| Crystal | Symmetry | Theory | Predicted band gap [eV] |
|---|---|---|---|
| LiMn₂Te₄ | I-4 | ML-r²SCAN+rVV10 | 0.0 |
| Co₄O₈Sr | C2/m | ML-r²SCAN+U | 1.4 |
| CsF₆NaTi | Pbcn | ML-DFT (r2SCAN) | 5.5 |
| RuZn2Al | P21/m | ML-DFT (r2SCAN) | 0.0 |
| NbRhTa₂ | P4₂/mmc | ML-DFT (r2SCAN) | 0.0 |
| MgNi₃O₆ | Cmmm | ML-DFT (r2SCAN) | 0.1 |
| Al₂Cu₄Mn₅Rh | P4/mmm | ML-DFT (r2SCAN) | 0.0 |
| In₄Ni₃ | C2/m | ML-DFT (r2SCAN) | 0.0 |
| AuP2 | Pa-3 | ML-DFT (r2SCAN) | 0.0 |
| KBaSbS4 | P21/m | ML-DFT (r2SCAN) | 2.3 |
| Ce3ThO2 | Fmm2 | ML-r²SCAN+D4 | 0.0 |
| V2ReS2O3F18 | P1 | ML-r²SCAN+rVV10 | 1.3 |
| Co₂Sb₃Sc₃ | P-62m | ML-r²SCAN+rVV10 | 0.0 |
| Mg9Ge5 | R32 | ML-DFT (r2SCAN) | 0.2 |
| Al₁₂Ti | Cmmm | ML-DFT (r2SCAN) | 0.0 |
| Au₉Ca₄Ga₁₃ | P-6m2 | ML-DFT (r2SCAN) | 0.0 |